Output of a DFT surrogate for known or invented materials.

[ML-r2SCAN] a-HfO₂/crystalline Ti₃Pt interface (remark: a learned potential made the glass; this method failed a lab check): effective work function = 3.71 eV
[ML-rev-vdW-DF2] rhombohedral Ir₃Th₆Hf₂SeBr₆O₂ (R3m): predicted band gap = 0.00 eV
[ML-r2SCAN] monoclinic BiV₅Zr₃P₄ (P2₁/m): predicted band gap = 0.00 eV
[ML-HSE06] monoclinic Al₃Ca₃GeSb₂P (C2), (100)-oriented surface, from the bulk band edges: ionization potential = 4.01 eV
[an ML model of the study of adsorption in HSE06 (starting from r2SCAN's structures)] triclinic Al₃LaO₆ (P1̄), (100)-oriented surface: adsorption energy of H by HSE06 = 1.93 eV
[ML-HSE06 + spin-orbit coupling] AlₓGa₁₋ₓAs (x = 0.4375)/Si₁₋ₓGeₓ (x = 0.0625) interface, pseudomorphic on Si₀.₂₅Ge₀.₇₅(001) (remark: this method failed a lab check): electron barrier from the first layer into the second = -0.84 eV
[an ML model of the study of adsorption in HSE06 (starting from r2SCAN+rVV10's structures)] Zn4Ni3Pd2Pt3 (P1), (001) surface: adsorption energy of CO by HSE06 = -1.59 eV
[an ML model of the study of adsorption in HSE06+D4 (starting from r2SCAN's structures)] Zn2Ga5CuSn2Hg (I4/mmm), (001) surface: adsorption energy of CO by HSE06+D4 = -0.22 eV
[ML-r2SCAN+rVV10 with HSE06 band edges] Rh(100) [Fm3̄m] on an Al₂O₃(011̄2) [R3̄c] substrate, lattice match 4 (remark: this method failed a lab check): electron barrier = 4.30 eV
[ML-r2SCAN+D3] Ga₁₅Sb₁₀Se₆₈Te₇ glass (remark: a learned potential made the glass): formation energy = -0.20 eV/atom
[ML-r2SCAN] interface between ScH₂ and ZnTe(110): interface energy = 0.33 J/m²
[ML-r2SCAN] monoclinic RuNbTa₃ (C2/m): bulk modulus = 227 GPa
[ML-r2SCAN] CaAg on ZnO(0001): interface energy = -2.39 J/m²
[ML-r2SCAN+U and HSE06] trigonal MoCoSrO₆ (P312): static dielectric constant = 18.9
[ML-r2SCAN] IrAu5 (Pmma): formation energy = 0.15 eV/atom
[ML-r2SCAN] monoclinic Sr₂TeO₅ (C2/c): electronic permittivity = 3.43
[an ML model of a dielectric-dependent hybrid + spin-orbit coupling] β-(InₓGa₁₋ₓ)₂O₃ (x = 0.125)/β-(AlₓIn₁₋ₓ)₂O₃ (x = 0.75) interface, pseudomorphic on β-Al₁.₂₅Ga₀.₇₅O₃(2̄01) (remark: this method failed a lab check): electron barrier from the first layer into the second = 1.04 eV
[ML-HSE06] spinel mercury chromium sulfide, (111)-oriented surface, from the bulk band edges: ionization potential = 5.60 eV
[ML-r2SCAN+rVV10] HgSbAs (R3m): plasma frequency = 2.57 eV
[ML-r2SCAN+rVV10] rhombohedral LaBi₃Sb₂Au₅ (R3̄m): bulk modulus = 83 GPa
[ML-HSE06] NiHfGe2O7 (P1), (2-10) surface, from the bulk band edges: ionization potential = 8.57 eV
[ML-r2SCAN+rVV10] graphite–1L GaSe interface: unrelaxed work of separation = 0.28 J/m²
[ML-r2SCAN with hybrid band edges] SiGe₃ channel with an a-Nb₀.₇Si₀.₃O₂.₃₅ dielectric (remark: a learned potential made the glass; this method failed a lab check): electron barrier = 0.87 eV
[ML-HSE06] monoclinic SiSnPd₂Rh₂F₁₀ (P2₁): predicted band gap = 1.70 eV
[ML-PBEsol] monoclinic GaEu₃O (P2₁): resistivity at 300 K = 93 μΩ cm
[ML-r2SCAN+rVV10] orthorhombic SnSbH₅ (Pbcm): hole mass = 0.69 m_e
[ML-r2SCAN] Ta2Pd2InSb (I-42d), (100) surface, from the bulk band edges: ionization potential = 4.57 eV
[ML-r2SCAN and PBEsol+U] FeScCrS4 (Imma): static dielectric constant = 17.6
[ML-r2SCANh] BaBiLiS3 (C2/m) (remark: without LO-TO splitting): highest zone-center phonon = 364 cm-1
[ML-r2SCAN+rVV10 with HSE06 band edges] W₅Si₃(110) [I4/mcm] on a SrO(100) [Fm3̄m] substrate (remark: this method failed a lab check): electron barrier = 1.05 eV
[ML-r2SCAN] tetragonal GaMg₃ (I4/mmm): plasma frequency = 8.03 eV
[ML-r2SCAN with HSE06 band edges] interface between TiCo₂ and CdTe(001) (remark: this method failed a lab check): electron barrier = 0.52 eV